# A fitted model's guesses for possibly hypothetical materials

Crystal  Symmetry  System  Functional  Remark  Result
scandium gold phosphide (Sc2Au3P4)  P4/mmm  -  ML-r²SCAN  -  average phonon wavenumber 175 1/cm
I41/amd BaCu2O2(112) on F-43m GaAs(110)  -  -  ML-r2SCAN+rVV10 with HSE06 band edges  -  CBO (BaCu2O2 − GaAs) 0.55 eV
H18C17I2N2O5  P21  -  ML-HSE  -  estimated minimum direct band gap 4.26 eV
niobium copper germanide (Nb2Cu5Ge)  P-4m2  -  ML-r²SCAN  -  elastic modulus 166 GPa
K3Ac2BiO6  P212121  -  ML-r2SCAN+rVV10 shifted to the HSE06 gap  -  long-wavelength refractive index 1.93
P4/nmm BiOI(001) on I-42m Cu2ZnGeSe4(101)  -  -  ML-r2SCAN+rVV10 with HSE06 band edges  -  CBO (BiOI − Cu2ZnGeSe4) -0.32 eV
cadmium manganese selenide (Cd4MnSe5)  P4_2/mbc  -  ML-r²SCAN  -  phonon contribution to the Helmholtz free energy (T = 600 K) -215 meV atom⁻¹
Mn2SiO5  C2/c  -  ML-r²SCAN  -  mdh* 5.2 m_e
vanadium gallium silicide (V6GaSi)  Pm-3  -  ML-r²SCAN  -  phonon contribution to the Helmholtz free energy (T = 100 K) 38.6 meV atom⁻¹
Fm-3m Cu (111)/Pa-3 ZnSe2 (100)  -  -  ML-r2SCAN+rVV10 with HSE06 band edges  this method failed a lab check  p-type Schottky barrier height 0.40 eV
RbCr3(TeO4)2(OH)6  R-3m  -  ML-r2SCAN+U  -  Poisson ratio 0.223
As2S3  P21/c  N on As's site, in the growth that favours it most  ML-r2SCAN+rVV10 with HSE06 band edges  further charges may be stable  charge-state -1 formation energy (EF at the VB maximum) 4.43 eV
CdInPS  R3m  -  ML-r2SCAN+rVV10  -  estimated minimum direct band gap 1.17 eV
Y-Fe-In compound Y3Fe4In2  C2/m  -  ML-r²SCAN  -  largest intraband plasma frequency 2.49 eV
HfFe2Zn  P4/mmm  -  ML-r²SCAN  -  Curie-Weiss temperature θCW 1019 K
calcium magnesium metasilicate  C2/c  evaluated at temperature T = 300 K  ML-r²SCAN  -  median phonon lifetime (heat-carrying modes) 5.5 ps
Y2Si3O9  P63/m  (10-10) surface  ML-r²SCAN  -  occupied surface-state level above the bulk VBM 0.79 eV
yttrium magnesium antimonide (YMgSb)  I4/mmm  -  ML-r2SCAN+rVV10  -  Debye sound velocity vD 3.08 km s⁻¹
Rb2PdI2Br2  Pmm2  -  ML-r²SCAN  -  r²SCAN bandgap excluding SOC 1.05 eV
Ti-Mn-Hg compound TiMn7Hg20  I4/m  -  ML-r²SCAN  -  mean imaginary part of the interband dielectric function from 800 to 2500 nm 55.1
Sc-Ni-Ru-Ga compound Sc4Ni2RuGa  R-3m  -  ML-r²SCAN  -  small-sphere absorption in water over the 700–1350 nm range 8.37 μm²/μm³
I4_1md NbP (103)/Fm-3m ScSe (100)  -  -  ML-r2SCAN+rVV10  -  minimum atom–atom distance between film and substrate 2.50 Å
Cs10MoAs14O3SeI2  P1  -  ML-r2SCAN+rVV10  -  elastic modulus 12.8 GPa
OAl2SiP4  Fmm2  -  ML-r²SCAN  -  elastic tensor component C44 38.7 GPa